However they are worded, all statements below give machine-learned estimates of the named method's results, not calculations or measurements. Some random noise has been added.

For La(111) bonded to B-ended ZrB2(0001) (aluminium diboride structure) with 5.1e14 F atoms per square centimetre in between (remark: not checked against measurements), ML-predicted r2SCAN gives the separation energy per unit area (after relaxation, impurity kept on the side that minimizes the energy) as about 3.6 J/m2.
When interstitial Zn bound to a complex of one vacancy and four As on adjoining lattice sites in germanium (remark: all defects neutral) is treated with ML-predicted HSE06, the stepwise interstitial binding energy is 3.6 eV.
ML-predicted HSE06 | the 1NN complex of the O vacancy with the W-on-Al substitution in α-Al2O3 | binding energy (separated minus paired, all defects neutral) | 2.1 eV
Method: ML-predicted r2SCAN; property: segregation energy (best interface site versus semiconductor bulk, negative values favour pile-up); structure: the Sb-on-Si substitution at the plane of contact between Rh2Ge (Co2Si type) and SiGe(001) (remark: an idealized interface); value: -1.46 eV.
In the ML-predicted HSE06 description of a vacancy whose nearest neighbours include three Ga and one B in Si (remark: all defects neutral), the cumulative binding energy is 4.6 eV.
ML-predicted r2SCAN dopant segregation energy (positive if the dopant prefers the semiconductor interior to every interface site) for the Ru_i defect at the boundary between Si(110) and a film of YCu5 (relaxed from COD 2106139) (remark: an idealized interface): -2.2 eV.
The defect-pair binding energy (all species neutral, positive for attraction) that ML-predicted HSE06 assigns to β-Ga2O3 containing the S-on-O substitution and a vacant Ga site as nearest neighbours is 4.11 eV.
As for zinc-blende AlAs with a single Al interstitial sitting right next to Cl at a site normally held by As, the neutral-pair binding energy (positive when the pair is more stable than its separate neutral parts) with ML-predicted HSE06 comes out at 0.78 eV.
This section concerns substitutional Ta on the Mo site adjacent to an interstitial O atom in MoS2 (P63/mmc), whose pair stabilization energy (energy saved by combining two neutral defects into a neutral complex) in ML-predicted HSE06 is about 0.25 eV.
Here the neutral-state binding energy for the nearest-neighbour configuration of an interstitial Cu atom and the Ru_i defect in Si (Fd-3m) is given by ML-predicted HSE06 as about 0.67 eV.
Applied to the Al3Sc(111)-on-rock salt-type HfC(001) interface carrying N impurities at 9.3e14 cm⁻² (remark: not checked against measurements), ML-predicted r2SCAN gives the impurity-modified work of separation as 0.7 J/m².
As for substitutional Mg at the junction of Ni3Ge and Si(110) (remark: an idealized interface), the interface segregation energy (lowest-energy interface site minus semiconductor bulk site) with ML-predicted r2SCAN comes out at -2.60 eV.
In ML-predicted HSE06, the defect-pair binding energy associated with a complex of Br on a host lattice site and an interstitial S atom at nearest-neighbour separation in germanium (remark: all defects neutral) is about 2.36 eV.
Estimated interfacial work of separation (both surfaces relaxed, impurity retained by the one that binds it more strongly) for TiN(001)/Al-ended V2AlC(0001) (211 MAX structure) with 12.8 atoms/nm² of N between film and substrate (remark: not checked against measurements) (ML-predicted r2SCAN): 1.3 J/m².
Estimated relaxed separation work (lower of the values for leaving the impurity on the film or on the substrate) for fluorite-type SrF2(111) covered first with 11.3 atoms/nm² of H and then with Cr(110) (remark: not checked against measurements) (ML-predicted r2SCAN): about 0.2 J/m².
In the ML-predicted HSE06 description of the W_i defect and the Ta_Ge substitutional defect side by side in SiGe (F-43m), the binding energy (cost of moving the two defects far apart, all species neutral) is 1.4 eV.
